Task: estimate the ML-r²SCAN with spin–orbit coupling result for C₂H₁₃NO₁₂Se₂Te (space group P1̄).
Answer: r2SCAN gap with SOC 4.5 eV

Q: What does ML-r²SCAN with spin–orbit coupling give for TaBr4F (space group I-4)?
A: The r2SCAN gap with SOC is 2.4 eV.

Task: estimate the ML-r²SCAN with spin–orbit coupling result for B12H11FeNO5S (space group Cc).
Answer: r2SCAN gap with SOC 2.8 eV

Q: What does ML-r²SCAN with spin–orbit coupling give for Li₃O₁₂W₂Y₃ (space group Ia3̄d)?
A: The r2SCAN gap with SOC is 3.7 eV.

Task: estimate the ML-r²SCAN with spin–orbit coupling result for Si8SbAs7Se24 (space group R-3).
Answer: r2SCAN gap with SOC 1.4 eV

Q: What does ML-r²SCAN with spin–orbit coupling give for Ra3CaSr2O6 (space group P-3m1)?
A: The r2SCAN gap with SOC is 2.7 eV.

Q: What does ML-r²SCAN with spin–orbit coupling give for KOPaSe₂ (space group P4/mmm)?
A: The r2SCAN gap with SOC is 1.0 eV.

Task: estimate the ML-r²SCAN with spin–orbit coupling result for KLiMo3O10 (space group Pnma).
Answer: r2SCAN gap with SOC 3.2 eV